{"compound": "AlRh2Mg2", "space_group": "P4/mbm", "method": "ML-r²SCAN", "predicted band-gap energy [eV]": 0.00}
{"compound": "Ga3Se2S2", "space_group": "C2/m", "method": "ML-r²SCAN", "predicted band-gap energy [eV]": 0.00}
{"compound": "InNb4Be5Mn3Si2", "space_group": "Immm", "method": "ML-r²SCAN", "predicted band-gap energy [eV]": 0.00}
{"compound": "Sn3InSb", "space_group": "P-42m", "method": "ML-r²SCAN+rVV10", "predicted band-gap energy [eV]": 0.00}